Surrogate-model predictions

polar orthorhombic HfO2 (Pca21), complex formed by a substitutional nitrogen impurity at the oxygen site and a substitutional niobium impurity at the hafnium site by ML-HSE06 → association energy for N_O¹⁻ + Nb_Hf¹⁻ ⇌ (N_O-Nb_Hf)²⁻ (isolated defects minus complex) -0.1 eV
GaN, complex formed by a substitutional tellurium impurity at the nitrogen site and interstitial potassium by ML-estimated HSE06 → association energy for Te_N¹⁺ + K_i¹⁺ ⇌ (Te_N-K_i)²⁺ (isolated defects minus complex) -0.28 eV
zinc-blende SiC, complex formed by a substitutional hafnium impurity at the carbon site and interstitial hydrogen by ML-predicted HSE06 → association energy for Hf_C⁰ + H_i¹⁺ ⇌ (Hf_C-H_i)¹⁺ (isolated defects minus complex) 1.12 eV
sapphire (Al2O3), complex formed by a substitutional molybdenum impurity at the aluminum site and interstitial carbon by ML-HSE06 → association energy for Mo_Al⁰ + C_i¹⁻ ⇌ (Mo_Al-C_i)¹⁻ (isolated defects minus complex) 2.15 eV
alpha-quartz SiO2, complex formed by a substitutional fluorine impurity at the oxygen site and interstitial lithium by ML-estimated HSE06 → association energy for F_O¹⁺ + Li_i¹⁺ ⇌ (F_O-Li_i)²⁺ (isolated defects minus complex) -1.11 eV
HfZrO4 (Pc), complex formed by a substitutional fluorine impurity at the oxygen site and a substitutional iron impurity at the hafnium site, ordered alloy by estimated HSE06 → association energy for neutral defects (isolated defects minus complex) 4.54 eV
monoclinic ZrO2, complex formed by a substitutional hafnium impurity at the zirconium site and a native zirconium interstitial by ML-HSE06 → association energy for Hf_Zr⁰ + Zr_i¹⁺ ⇌ (Hf_Zr-Zr_i)¹⁺ (isolated defects minus complex) 0.12 eV
MgO, complex formed by a substitutional titanium impurity at the magnesium site and interstitial iron by ML-estimated HSE06 → association energy for Ti_Mg⁰ + Fe_i⁰ + e⁻ ⇌ (Ti_Mg-Fe_i)¹⁻ (isolated defects minus complex) 0.64 eV